Machine-learning estimates for real and hypothetical materials

crystal	symmetry	method	remark	result
Pt2Ge on an In2AsP(110) substrate	-	ML-r²SCAN	-	energy per unit interface area 0.31 J/m^2
glassy 97SiO2–3TiO2 (mol%)	-	an ML model of a learned potential	-	density 2.16 g cm⁻³
TaIrAl	Pnma, #62	ML-r2SCAN+rVV10	-	formation energy -0.73 eV/atom
ThTaO4	P3m1, #156	ML-r2SCAN+U	-	direction-averaged coefficient of linear thermal expansion (CLTE) at room temperature 6.4 ×10⁻⁶ K⁻¹
F-43m CdS(100) on F-43m SiGe(110)	-	ML-r2SCAN+rVV10	this method failed a lab check	separation work 1.49 J/m^2
1L-α-In2Se3 (octahedral In down)/Os(0001)	-	ML-r2SCAN+rVV10 with HSE06 band edges	this method failed a lab check	Schottky barrier to the conduction band -0.21 eV
Cs15CaAl4O9F11	Pm, #6	ML-r²SCAN	-	r2SCAN electronic dielectric constant 2.56
melt-quenched amorphous Zr68Al19Mo13	-	ML-r²SCAN	a learned potential made the glass	formation energy per atom (E_form) -0.05 eV/atom
Zn0.4375Cd0.5625S/Hg0.3125Zn0.6875S0.75Te0.25 heterojunction, strained to Si (001)	-	ML-HSE06+SOC	this method failed a lab check	barrier height for holes going from Zn0.4375Cd0.5625S to Hg0.3125Zn0.6875S0.75Te0.25 -0.95 eV
TiAl2 on a Si(100) substrate, with segregated Be	-	ML-r²SCAN	-	energy per unit interface area 1.00 J/m^2
Rb3ZrF7	Pca21, #29	ML-r2SCAN+rVV10	-	average electron effective mass 1.15 m_e
Ta3Al2	P-3m1, #164	ML-r2SCAN+rVV10	-	formation energy -0.18 eV/atom